Estimates, from a fitted model

Columns: ML-estimated formation enthalpy [eV per atom]; ML-estimated Young's modulus [gigapascals]
LiCd3 = -0.19 57
Ge2Ir3 = -0.26 223
Y2AlNi9 = -0.40 181
SbO [Fm-3m] = -1.1 72
Cd12Pt7 = -0.34 97
SrCe0.88Y0.12O2.975 = -3.5 145
VAl12 = -0.12 116
Co2SnTe3 [Immm] = -0.23 98